Learned estimates of DFT results (not simulated directly)

an ML model of the study of adsorption in HSE06+D4 (starting from r²SCAN's structures) predicts that NaLaMo2O8(10-1) (P-1) has a HSE06-D4 adsorption energy of OH of 2.14 eV. ML-DFT (r2SCAN) gives MgPt5 (P2_1/m) a predicted band gap E_g of 0.00 eV. ML-r²SCAN+rVV10 gives P63/mcm Y5Ge3(0001) on F-43m AlP(110) (remark: this method failed a lab check) a work of separation W_sep of 1.92 J/m2. ML-r²SCAN+rVV10 with HSE06 band edges predicts that a tellurium-for-phosphorus substitution (Te(P)) in indium monophosphide (P6_3mc) (remark: further charges may be stable) has a charge-state transition level (+1/0) referenced to the VBM of 1.45 eV. an ML model of the study of a defect (r²SCAN, against HSE06's band edges) gives interstitial Co in Zn2GeO4 (Fd-3m) (remark: further charges may be stable) a formation energy of the defect with the Fermi level at mid-gap, under growth conditions that favour it of 1.67 eV. ML-DFT (r2SCAN) predicts that VNi12Si3 (P4/mmm) has a predicted band gap E_g of 0.00 eV. ML-HSEsol predicts that K3Cu3Nb2Se8 (C2/c) has a formation enthalpy of -0.97 eV per atom. ML-DFT (r2SCAN) predicts that K2Ta5P7O31 (C2/m) (at 300 K) has an isotope-pure lattice thermal conductivity (LTC) of 1.15 W/(m·K). ML-hybrid DFT (HSE06) gives melt-quenched amorphous Y0.4Al0.39Si0.14Ti0.07O1.605 (remark: a learned potential made the glass) a predicted band gap including tail states of 4.83 eV. ML-hybrid DFT (HSE06) predicts that BaDy2PdO5 (P4/mbm) (remark: 4f levels left out) has a predicted band gap E_g of 4.04 eV. ML-r²SCAN+rVV10 gives KCu2P (I4_1/amd) a modulus of rigidity of 16.2 GPa. ML-r²SCAN+rVV10 gives Ge4H4O2N2 (P2_1/c) an effective mass of electrons of 0.86 m0. ML-r²SCAN+rVV10 gives In3Ni6Au3Se (R-3m) a bulk modulus B_0 of 139 GPa. ML-hybrid DFT (HSE06) predicts that samarium(III) phosphate (I4_1/a) has an optical dielectric constant of 3.25. ML-r²SCAN with HSE06's shift gives amorphous Si58Na33Sr9 oxide (remark: a learned potential made the glass; this method failed a lab check) a predicted Tauc gap of 5.73 eV. ML-DFT (r2SCAN) predicts that BaSr3Sc2Ga6Rh8 (P1) has a bulk modulus B_0 of 72 GPa. ML-DFT (r2SCAN) gives a dilute Cr solute in elemental ruthenium (P6_3/mmc) an enthalpy of dissolution of the solute from its elemental form of 0.19 eV. ML-r²SCAN+D4 predicts that Sr4Be2Nb2CdTe12 (P-1) has a bulk modulus B_0 of 28.3 GPa. ML-r²SCAN+rVV10 gives NbP (103) covered by rock-salt NbN (100) (remark: this method failed a lab check) a work of separation W_sep of 1.99 J/m2. ML-DFT (r2SCAN) predicts that Cs and Tl on each other's sites in CsTl2AlF6 (R-3m) (charge: 0) has a defect formation energy E_form of a closely spaced antisite pair of 0.18 eV. ML-DFT (r2SCAN) predicts that WGe2 on InP(110) has an interfacial energy of 1.24 J/m2. ML-hybrid DFT (HSE06) gives Sr5Nb5As5Se12O18 (Cc) a predicted band gap E_g of 2.00 eV. an ML model of a dielectric-dependent hybrid + spin-orbit coupling predicts that the CaZrO3/Ba0.5Sr0.5Zr0.25Sn0.75O3 heterojunction, (001) orientation, at the in-plane lattice constant of SrZrO3 (remark: this method failed a lab check) has a valence band step from Ba0.5Sr0.5Zr0.25Sn0.75O3 to CaZrO3 of 0.15 eV. ML-r²SCAN+rVV10 predicts that amorphous Si40Al31Hf29 oxynitride with 45% N (remark: a learned potential made the glass) has an energy of formation of -2.34 eV per atom. ML-DFT (r2SCAN) gives dipotassium tetrafluorozincate (P2_1/c) a predicted band gap E_g of 5.44 eV. ML-DFT (r2SCAN) gives Ag and Sn on each other's sites in MgAgSn (P63mc) (charge: 0) a defect formation energy E_form of a closely spaced antisite pair of 0.57 eV. ML-r²SCAN+rVV10 gives Cd (0001)/C-terminated Ti3AlC (001) (remark: this method failed a lab check) a work of separation W_sep of 1.62 J/m2. ML-DFT (r2SCAN) gives Sc3ZrAl8 (P3m1) a modulus of rigidity of 82 GPa. ML-DFT (r2SCAN) gives La2NTe(001) (P4/nmm) an electron work function of 2.15 eV. ML-DFT (r2SCAN) gives melt-quenched amorphous LaSiScOxNy (La:Si:Sc = 43:35:22, O:N = 70:30) (remark: a learned potential made the glass) a predicted band gap including tail states of 3.05 eV. ML-hybrid DFT (HSE06) gives SiSnO3 (Ccce) a predicted band gap E_g of 3.46 eV. ML-HSE06 on a learned potential's paths gives vacancy-mediated titanium self-diffusion in LiMnTiO4 (P4_322) (ion charge: 2, path: the easiest) a migration energy ΔE_m of 1.56 eV.